Calculated results with some random noise added

With approximate HSE06, we obtain for a Ba–Nb defect pair (Ba(Hf)–Nb(Hf)) in monoclinic hafnium oxide (remark: the host may rearrange around Ba_Hf–Nb_Hf(+2); a lower state of Ba_Hf–Nb_Hf(+2) may be missing; the host may rearrange around Ba_Hf(+1); a lower state of Ba_Hf(+1) may be missing) a binding energy Eb for (Ba(Hf)-Nb(Hf))^•• formed from Ba(Hf)^• + Nb(Hf)^• (> 0 is attractive) of 0.33 eV.
With approximate HSE06, we obtain for an In–P defect pair (In(Ga)–P(N)) in gallium nitride a binding energy Eb for (In(Ga)-P(N))^• formed from In(Ga)^× + P(N)^• (> 0 is attractive) of -0.24 eV.